Estimated by a model fitted to DFT

formula, method, remark, work of separation [J/m²]
film of Fe3O4(111) on InF3(01-12), ML-predicted r²SCAN+rVV10, this method failed a lab check: work of separation, 1.32
film of ScTe(10-13) on CoGa(111), ML-predicted r²SCAN+rVV10, -, 3.27
Pd(111)–B-terminated VB2(0001) interface, ML-predicted r²SCAN+rVV10, "this method has passed no lab check, and failed one on pairs that react", 4.14
film of VB2(10-12) on LaOS(110), ML-predicted r²SCAN+rVV10, this method failed a lab check: work of separation, 2.56
film of TaB2(0001) on Ag(111), ML-predicted r²SCAN+rVV10, -, 3.3
P42/mnm TiO2(110) on R-3m KSmS2(10-14), ML-predicted r²SCAN+rVV10, -, 0.7
film of LaPb3(111) on Ni2In3(0001), ML-predicted r²SCAN+rVV10, -, 1.44
film of KMgF3(100) on PbI2(0001) [4H polytype], ML-predicted r²SCAN+rVV10, -, 0.19
P63/mmc Mg(10-10) on P6/mmm CoSn(20-21), ML-predicted r²SCAN+rVV10, -, 1.84
P-6m2 MoC(10-10) on P2/c LuTaO4(010), ML-predicted r²SCAN+rVV10, this method failed a lab check: work of separation, 0.5
film of Cr(100) on NaI(100), ML-predicted r²SCAN+rVV10, this method failed a lab check: work of separation, 0.38
Cmcm ZrSi2(021) on Pnma Ni2Si(101), ML-predicted r²SCAN+rVV10, -, 3.43
Au(111)–Mo2C(111) interface, ML-predicted r²SCAN+rVV10, "this method has passed no lab check, and failed one on pairs that react", 2.79
film of Pt2Ge(10-10) on IrO2(101), ML-predicted r²SCAN+rVV10, -, 2.14
film of TaSi2(10-10) on NbRh3(110), ML-predicted r²SCAN+rVV10, -, 5.33
C2/m NbAs2(10-1) on R-3c Ti2O3(11-20), ML-predicted r²SCAN+rVV10, -, 1.18
P4/mbm V3B2(201) on Pnma CaZrO3(100), ML-predicted r²SCAN+rVV10, this method failed a lab check: work of separation, 2.6
Fm-3m Al(100) on Pnnm InS(010), ML-predicted r²SCAN+rVV10, this method failed a lab check: work of separation, 1.12
Pm-3m NdCd(111) on Fm-3m Li3Sb(111), ML-predicted r²SCAN+rVV10, this method failed a lab check: work of separation, 1.2